Estimates, from a fitted model

compound | ML-estimated volume per atom [Å^3]
Cu<sub>2</sub>LiPb intermetallic | 15.58
Gd<sub>2</sub>Se<sub>3</sub>O<sub>12</sub> | 14.74
EuPd<sub>5</sub>In intermetallic | 17.54
LaCdW<sub>2</sub>O<sub>8</sub> (lanthanum cadmium tungsten oxide) (P-1) | 13.63
B3H4ClO6 | 10.08
Zr2Ti2N3 | 12.29
SrMgCo4Si3 | 14.95
CdH7Tl6I2NO | 20.6
NdFeO<sub>2</sub> (neodymium iron oxide) | 13.48
ZrSi<sub>4</sub>Rh<sub>3</sub> (P6<sub>3</sub>/m) | 14.28
Sr<sub>2</sub>GaIN<sub>2</sub> (P2<sub>1</sub>/m) | 22.7
Ca<sub>3</sub>H<sub>2</sub>CSeO<sub>8</sub> | 12.25
In9C3N5 | 15.55
Sn<sub>2.8</sub>Zr<sub>1.2</sub>H<sub>26</sub>Cl<sub>12</sub>O<sub>15</sub> | 13.61
VYbS<sub>2</sub>O<sub>8</sub> | 12.84
BaSrC2O6 | 13.92